# Machine-learning estimates for known or invented materials

Formula; Space group; Case; Theory; Remark; Result
In0.6875Ga0.3125As0.4375Sb0.5625–In0.8125Ga0.1875As0.875Sb0.125 heterointerface, strained to In0.75Al0.25As (001); -; -; ML-HSE06+SOC; this method failed a lab check; VBO (In0.6875Ga0.3125As0.4375Sb0.5625 − In0.8125Ga0.1875As0.875Sb0.125) 0.40 eV
amorphous zirconium hafnium silicon yttrium oxide (Hf/(Zr+Hf+Si+Y) = 0.31, Si/(Zr+Hf+Si+Y) = 0.14, Y/(Zr+Hf+Si+Y) = 0.14); -; -; ML-r²SCAN+rVV10; a learned potential made the glass; formation energy per atom -3.62 eV per atom
film of Al(110) on YScO3(100); -; -; ML-r²SCAN+rVV10 with HSE06 band edges; this method failed a lab check; electron Schottky barrier 2.15 eV
CaS(100)/NdTe(100) junction; -; -; ML-r²SCAN+rVV10; this method failed a lab check; W_sep 0.69 J/m²
SrPd3Se; P-6; -; ML-r²SCAN; -; estimated Eg 0.00 eV
SrNi2As2; I4/mmm; (001) surface; an ML model of the study of adsorption in HSE06 (starting from r²SCAN's structures); -; hydrogen adsorption energy calculated with the HSE06 hybrid functional 0.13 eV
Ta2PbC; P63/mmc; -; ML-r²SCAN; -; plasma frequency 5.56 eV
Sc2WTe5(10-10) surface; P63/mmc; -; ML-r²SCAN; -; surface energy γ 0.20 J/m²
amorphous Te-Ti-O (cation ratio Te:Ti = 87:13); -; -; ML-r²SCAN+rVV10; a learned potential made the glass; formation energy per atom -1.35 eV per atom
FeHfI6(21-31) surface; P-31c; -; ML-r²SCAN+rVV10; -; surface energy γ 0.18 J/m²
Mg2P2Se6; C2/m; -; ML-r²SCAN and r²SCAN+rVV10; -; static εr 8.6
β-Al0.25In0.25Ga1.5O3–β-Al1.5In0.5O3 heterointerface, strained to β-Ga2O3 (001); -; -; an ML model of a dielectric-dependent hybrid+SOC; this method failed a lab check; CBO (β-Al1.5In0.5O3 − β-Al0.25In0.25Ga1.5O3) 0.78 eV